Values estimated by a neural network (not simulated directly)

With ML-r²SCAN, we obtain for C13H11N7O3 (space group P2/c) a static dielectric constant of 4.34.
With ML-r2SCAN and PBEsol+U, we obtain for LuNi2O4 (space group C2/c) a static dielectric constant of 15.6.